Surrogate-model predictions for materials that may not exist (not simulated directly):

According to ML-r²SCAN+rVV10, ZrNCl monolayer in contact with W (110) has a W_ad (unrelaxed) of 0.42 J m⁻².
According to ML-r²SCAN+rVV10, MoSi2N4 monolayer in contact with TiN (110) has a W_ad (unrelaxed) of 0.76 J m⁻².
At the ML-r²SCAN+rVV10 level, PdSe2 monolayer in contact with Zn (0001) shows a W_ad (unrelaxed) of 0.54 J m⁻².
At the ML-r²SCAN+rVV10 level, Bi2Te3 monolayer in contact with Ag (110) shows a W_ad (unrelaxed) of 0.84 J m⁻².
At the ML-r²SCAN+rVV10 level, monolayer ZrS3 on Sn(101) shows a W_ad (unrelaxed) of 0.34 J m⁻².
According to ML-r²SCAN+rVV10, SnSe2 monolayer in contact with Sb (0001) has a W_ad (unrelaxed) of 0.30 J m⁻².
According to ML-r²SCAN+rVV10, monolayer phosphorene on As(01-12) has a W_ad (unrelaxed) of 0.39 J m⁻².
At the ML-r²SCAN+rVV10 level, PdSe2 monolayer in contact with Cu (110) shows a W_ad (unrelaxed) of 1.90 J m⁻².
At the ML-r²SCAN+rVV10 level, PdSe2 monolayer in contact with Pt (110) shows a W_ad (unrelaxed) of 2.01 J m⁻².
At the ML-r²SCAN+rVV10 level, α-In2Se3 monolayer (octahedral In down) in contact with Sb (01-12) shows a W_ad (unrelaxed) of 0.36 J m⁻².
At the ML-r²SCAN+rVV10 level, InSe monolayer in contact with TiSe2 shows a W_ad (unrelaxed) of 0.24 J m⁻².
According to ML-r²SCAN+rVV10, ZrS2 monolayer in contact with WSi2 (110) has a W_ad (unrelaxed) of 1.03 J m⁻².
According to ML-r²SCAN+rVV10, monolayer α-In2Se3 (octahedral In down) on CoSi2(111) has a W_ad (unrelaxed) of 1.21 J m⁻².
According to ML-r²SCAN+rVV10, α-In2Se3 monolayer (octahedral In down) in contact with Ni (100) has a W_ad (unrelaxed) of 4.27 J m⁻².
At the ML-r²SCAN+rVV10 level, SnSe2 monolayer in contact with VN (100) shows a W_ad (unrelaxed) of 0.88 J m⁻².
According to ML-r²SCAN+rVV10, WS2 monolayer in contact with Cd (10-10) has a W_ad (unrelaxed) of 0.40 J m⁻².